triclinic cesium cadmium phosphide Cs₄CdP₂ in P1̄, triclinic / ML-r2SCAN+rVV10 / formation energy from the elements -0.44 eV per atom
orthorhombic magnesium mercury zinc selenide Mg₂HgZnSe₄ in Pnma, orthorhombic, Se monovacancy, optimal growth conditions for forming the defect / ML-r2SCAN+rVV10 with HSE06 band edges (remark: further charges may be stable) / formation energy with the Fermi level at midgap 1.93 eV
orthorhombic rubidium gallium lead selenide Rb₂Ga₄Pb₂Se₉ in Fddd, orthorhombic, (110) surface plane / ML-r2SCAN+rVV10 / ionization potential (IP) 5.01 eV
rhombohedral intermetallic Mn₂Fe₂Ni₂Pt in R3̄m, rhombohedral / ML-DFT (r2SCAN) / bulk modulus 166 GPa
cubic potassium (K) in Im3̄m, cubic, dilute W impurity / ML-DFT (r2SCAN) / heat of solution ΔH_sol from the pure element 2.78 eV
a-Si₀.₇₆Mg₀.₂₄OxNy (N/(N+O) = 0.3) / ML-DFT (r2SCAN) (remark: a learned potential made the glass) / static k value 6.85
trigonal magnesium tungsten boride Mg₃W₅B₈ in P3̄m1, trigonal, (0001) surface plane / ML-DFT (r2SCAN) / specific surface energy 1.04 J/m²
a-Al₀.₄₈Si₀.₃₇Ta₀.₁₅OxNy (N/(N+O) = 0.14) / an ML model of a learned potential / density ρ 3.60 g/cm³